Surrogate-model predictions for materials that may not exist (not first-principles results):

* SrHfO₃/KSb₀.₇₅Ta₀.₂₅O₃ heterostructure, pseudomorphic on Ba₀.₅Pb₀.₅TiO₃(001): an ML model of a dielectric-dependent hybrid+SOC (remark: this method failed a lab check) electron barrier from SrHfO₃ into KTa₀.₂₅Sb₀.₇₅O₃ -3.54 eV
* PbTiO₃/La₀.₅Y₀.₅Al₀.₂₅Sc₀.₇₅O₃ heterostructure, pseudomorphic on SrTiO₃(001): an ML model of a dielectric-dependent hybrid+SOC (remark: this method failed a lab check) electron barrier from PbTiO₃ into La₀.₅Y₀.₅Al₀.₂₅Sc₀.₇₅O₃ 2.95 eV